Neural-network predictions for possibly hypothetical materials

[ML-r2SCAN] trigonal Nb6CoBa8O24 (space group P-3m1, no. 164): compression modulus = 129 GPa